Estimated by a model fitted to DFT

[ML-predicted HSE06] zinc-blende InP, Mn_In-Zn_In pair: neutral-state association energy = 0.55 eV